# Values estimated by a neural network for real and hypothetical materials (not first-principles results)

K2SnSi6O15 in P-1 by ML-HSE06 hybrid DFT -> electronic contribution to the dielectric constant 2.4
Sn in No. 141, Sc in dilute solid solution by ML-r2SCAN meta-GGA -> solution energy relative to the elemental solute -0.6 eV
La3O4F in R-3m by ML-r2SCAN meta-GGA -> modulus of rigidity (G) 45 GPa
Fm-3m LaS(100) on Fm-3m PbSe(100) by ML-r2SCAN+rVV10 (remark: this method failed a lab check) -> work of separation 1.0 J/m²
crystalline Nb3Cr on amorphous ZrO2 by ML-r2SCAN meta-GGA (remark: a learned potential made the glass; this method failed a lab check) -> effective work function (EWF) 3.7 eV
Te₃TiV₂ in No. 182, (213̄0) surface plane by ML-RPBE -> adsorption energy of atomic oxygen at the GGA-RPBE level -1.8 eV
AuInSe₂ in No. 14 by ML-HSE06 hybrid DFT -> predicted E_gap 1.7 eV
Er2ZrO5 in P21 by ML-r2SCAN meta-GGA -> modulus of rigidity (G) 73 GPa
Sc3Pd2Te3 in P-62m by ML-r2SCAN meta-GGA -> ΔE_f -1.1 eV/atom
NiO₅Sr₄ in No. 164 by ML-r2SCAN meta-GGA -> electronic contribution to the dielectric constant 3.9
amorphous Hf₀.₇Zn₀.₃O₁.₂₄N₀.₃₁/4H-SiC interface by ML-r2SCAN with hybrid band edges (remark: a learned potential made the glass; this method failed a lab check) -> CBO (Hf₀.₇Zn₀.₃O₁.₂₄N₀.₃₁ − 4H-SiC) 0.1 eV
amorphous SiZrON (30.5 at.% Si, 6.7 at.% Zr, 39.6 at.% O and 23.2 at.% N) by ML-r2SCAN with HSE06's shift (remark: a learned potential made the glass; this method failed a lab check) -> predicted Tauc band gap 4.0 eV